Note: every value here is a machine-learned estimate of the named method's result; none was calculated or measured. Some random noise has been added.

For a system consisting of Ag at an interstitial site and one Ba atom in place of a host Zn atom side by side in zinc-blende ZnS (remark: all defects neutral), the estimated HSE06 pairwise binding energy is about 1.00 eV.
The estimated HSE06 result for the neutral complex binding energy of the La-on-Al substitution and an interstitial Ti atom in adjacent positions in the α-Al2O3 lattice is 0.71 eV.
The relaxed separation work (lower of the values for leaving the impurity on the film or on the substrate) obtained with estimated r2SCAN for TaN(001) (rock salt structure) covered first with 6.2e14 O atoms per square centimetre and then with Sn(100) (remark: not checked against measurements) is 0.2 J/m2.
When an interface between Sn and Si(110) containing the Mg_Si substitutional defect (remark: an idealized interface) is treated with estimated r2SCAN, the best-site segregation energy (interface minus semiconductor interior) is about -1.8 eV.
For Te occupying one Si site at the interface of SiGe(110) with an overlayer of HfSi (FeB type) (remark: an idealized interface), the estimated r2SCAN interface segregation energy (referenced to the dopant inside the semiconductor, negative if the best interface site attracts it) is about -2.05 eV.
Applied to an extra C atom between lattice sites at the PdSi (MnP type)/Si(110) interface (remark: an idealized interface), estimated r2SCAN gives the interfacial segregation energy (energy at the preferred interface site, taking the semiconductor interior as zero) as -1.93 eV.
Modelling interstitial Na and the V_N defect side by side in β-Si3N4 with estimated HSE06, one finds that the complex binding energy (sum of the two neutral formation energies minus that of the neutral pair) is about 2.61 eV.
Q: What is the estimated HSE06 pair binding energy (energy of the isolated neutral defects minus that of the neutral pair) for the first-neighbour pair formed by a single Pt atom replacing Si and a single W atom replacing Ge in SiGe, ordered as zinc blende (the real alloy is random)? A: about 0.96 eV.
[estimated HSE06] The binding energy (separated minus paired, all defects neutral) for Sb substituting for O as a nearest neighbour of substitutional Y on the Ce site in fluorite CeO2 is 1.1 eV.
The estimated HSE06 prediction for the complex binding energy (sum of the two neutral formation energies minus that of the neutral pair) of a pair of adjacent defects in SiO2 (P3221) comprising an interstitial Fe atom and one vanadium atom in an interstitial position is 1.78 eV.
The estimated HSE06 prediction for the pairing energy (isolated neutral defects minus neutral pair, positive if bound) of SiGe (F-43m) containing the Au-on-Ge substitution and the Pt_Ge substitutional defect as nearest neighbours is 0.46 eV.
For reference, the estimated r2SCAN+rVV10 relaxed film-substrate work of separation for B-ended TaB2(0001) (aluminium diboride structure) covered first with 13.5 atoms of C per square nanometre and then with Tl(0001) (remark: this method has passed no lab check, and failed one on pairs that react) is 0.53 J/m².
Note on one Zr atom in an interstitial position at the Ge(001) face beneath a layer of Pb (remark: an idealized interface): segregation energy (energy change on moving the dopant from inside the semiconductor to its most stable interface site) with estimated r2SCAN is about -2.2 eV.
[estimated HSE06] The binding energy (energy released when two neutral defects form a neutral pair) for the Nb_i defect as a nearest neighbour of one Te atom in place of a host O atom in SnO is -0.7 eV.
For Si (Fd-3m) with S occupying one Si site sitting right next to the Cr_i defect, the estimated HSE06 neutral-pair binding energy (positive when the pair is more stable than its separate neutral parts) is about 1.0 eV.
Estimated HSE06 predicts the binding energy (neutral pair relative to its separate neutral parts, positive if bound) for a defect pair in SiGe, ordered as zinc blende (the real alloy is random) with one F atom in an interstitial position next to Mn on the Si sublattice to be about 1.2 eV.
With estimated HSE06, the neutral-state binding energy for the 1NN complex of an extra vanadium atom between lattice sites with Li substituting for Ge in SiGe, ordered as zinc blende (the real alloy is random) is 2.49 eV.
For a system consisting of In on the Si sublattice where SrGe meets Si(110) (remark: an idealized interface), the estimated r2SCAN segregation energy (dopant energy at the best interface site minus that inside the semiconductor) is -1.5 eV.
